La solute in Ta at 800 K was studied in ML-r²SCAN, where its grain boundary segregation free energy equals -1.31 eV.
Zr solute in Ag at 600 K was studied in ML-r²SCAN, where its grain boundary segregation free energy equals -0.14 eV.
Within ML-r²SCAN, Sn solute in Ta at 600 K is found to have a grain boundary segregation free energy of -0.44 eV.
Sb solute in Au at 500 K was studied in ML-r²SCAN, where its grain boundary segregation free energy equals -0.37 eV.
Ga solute in Ru at 550 K was studied in ML-r²SCAN, where its grain boundary segregation free energy equals -0.53 eV.
Within ML-r²SCAN, Nb solute in Mo at 750 K is found to have a grain boundary segregation free energy of -0.11 eV.
Hg solute in Al at 650 K was studied in ML-r²SCAN, where its grain boundary segregation free energy equals -0.43 eV.
Within ML-r²SCAN, Bi solute in Ag at 550 K is found to have a grain boundary segregation free energy of -0.33 eV.
La solute in Ag at 600 K was studied in ML-r²SCAN, where its grain boundary segregation free energy equals -0.93 eV.
Within ML-r²SCAN, Mg solute in Ta at 750 K is found to have a grain boundary segregation free energy of -0.63 eV.
Within ML-r²SCAN, Cr solute in Pd at 500 K is found to have a grain boundary segregation free energy of -0.06 eV.
B solute in Al at 400 K was studied in ML-r²SCAN, where its grain boundary segregation free energy equals -0.88 eV.
Nb solute in Ru at 800 K was studied in ML-r²SCAN, where its grain boundary segregation free energy equals -0.32 eV.
Cr solute in Ag at 600 K was studied in ML-r²SCAN, where its grain boundary segregation free energy equals -0.04 eV.
H solute in Al at 750 K was studied in ML-r²SCAN, where its grain boundary segregation free energy equals -0.18 eV.
Zr in Au at 500 K was studied in ML-r²SCAN, where its grain boundary segregation free energy equals -0.21 eV.
Within ML-r²SCAN, Ru solute in Ir at 700 K is found to have a grain boundary segregation free energy of -0.07 eV.
Within ML-r²SCAN, H solute in Ir at 700 K is found to have a grain boundary segregation free energy of -0.55 eV.
Within ML-r²SCAN, Li solute in W at 600 K is found to have a grain boundary segregation free energy of -0.83 eV.
C in Al at 500 K was studied in ML-r²SCAN, where its grain boundary segregation free energy equals -0.49 eV.
Ti in Ta at 600 K was studied in ML-r²SCAN, where its grain boundary segregation free energy equals -0.41 eV.
Ta solute in Ni at 550 K was studied in ML-r²SCAN, where its grain boundary segregation free energy equals -0.51 eV.
Within ML-r²SCAN, La solute in Co at 500 K is found to have a grain boundary segregation free energy of -1.98 eV.
La solute in hcp Co at 650 K was studied in ML-r²SCAN, where its grain boundary segregation free energy equals -1.81 eV.
Within ML-r²SCAN, Zn solute in Al at 900 K is found to have a grain boundary segregation free energy of -0.16 eV.
Within ML-r²SCAN, C solute in Ru at 500 K is found to have a grain boundary segregation free energy of -1.09 eV.
S solute in W at 650 K was studied in ML-r²SCAN, where its grain boundary segregation free energy equals -2.92 eV.
Pt solute in Al at 850 K was studied in ML-r²SCAN, where its grain boundary segregation free energy equals -0.55 eV.
Within ML-r²SCAN, V solute in Rh at 400 K is found to have a grain boundary segregation free energy of -0.14 eV.
Within ML-r²SCAN, N solute in Ru at 750 K is found to have a grain boundary segregation free energy of -1.11 eV.
Within ML-r²SCAN, Be solute in Pt at 550 K is found to have a grain boundary segregation free energy of -0.40 eV.